Estimates, from a fitted model

ML-estimated bulk modulus [GPa]
S0.2425V0.7275Sb2 78
Ta2FeSi 241
Be$_3$CGe$_3$Zr$_5$ 136
InP$_{0.75}$Sb$_{0.25}$ 62
RbBaPO$_4$ 53
GaCo$_2$Te 73
Ag$_2$Te$_{0.94}$Ge$_{0.06}$ 57
Dy$_3$Zn$_5$Co$_6$ 100